Provenance: each value below was estimated by a machine-learned model emulating the named method, and none was calculated or measured. Some random noise has been added.

Density functional theory with estimated r2SCAN puts the segregation energy per dopant atom for the F_i defect at the boundary between SiGe(001) and a film of NbSi2 (CrSi2 type) (remark: an idealized interface) at -0.6 eV.
This section concerns the Pb(111)/RuB2(110) (ruthenium diboride structure) interface with 4.6 atoms/nm² of B (remark: not checked against measurements), whose relaxed work of separation (cost per unit area of detaching the film, with the impurity on the more favourable face) in estimated r2SCAN is about 1.1 J/m².
When the first-neighbour pair formed by Sn on the Ge sublattice and O at a site normally held by Si in SiGe, ordered as zinc blende (the real alloy is random) is treated with estimated HSE06, the binding energy (separated minus paired, all defects neutral) is 1.2 eV.
If you need the neutral-pair binding energy (positive when the pair is more stable than its separate neutral parts) for GeO2 (P42/mnm) with the V_O defect sitting right next to Ta at an interstitial site, estimated HSE06 gives about 2.38 eV.
Our estimated r2SCAN estimate of the bulk-to-interface segregation energy for the In-on-Si substitution at the interface between amorphous HfTiO4 and Si(001) (remark: an idealized interface; a learned potential made the glass) is 0.1 eV.
Our estimated HSE06 estimate of the defect binding energy (pair and separate parts all uncharged, positive means bound) for the 1NN complex of the Cu_Si substitutional defect with the C monovacancy in 4H-SiC is 4.4 eV.
Here the relaxed work of separation for Ga(010) bonded to 4H-type SiC(11-20) with 1.50 ML of N in between (remark: this method failed its lab check) is given by estimated r2SCAN+rVV10 as about 2.50 J/m².
In the estimated r2SCAN+rVV10 description of Au(111) deposited over 9.7 C atoms per square nanometre on BaO-ended cubic perovskite-type BaZrO3(001) (remark: this method failed a lab check: a work of adhesion's change between two substrates), the relaxed separation work is 0.9 J/m2.
Density functional theory with estimated r2SCAN puts the work of separation after relaxation for the Pt(111)-on-CeO2(111) (fluorite structure) interface carrying 5.6 H atoms per square nanometre (remark: not checked against measurements) at about 0.8 J/m².
The dopant segregation energy (best interface site relative to the semiconductor interior, negative if the interface is preferred) for a substitutional Te atom at the buried interface of YGe-covered Si(001) (remark: an idealized interface), according to estimated r2SCAN, is -2.6 eV.
Based on estimated HSE06, the attachment energy (one extra neutral interstitial joining a neutral cluster, positive if bound) for the Zr_i defect held at a single AlV defect in silicon is estimated at 2.9 eV.
For substitutional Mg on the Ge site in the first coordination shell of Zn on a host lattice site in Ge (remark: all defects neutral), the defect-defect binding energy expected from estimated HSE06 is about 1.0 eV.
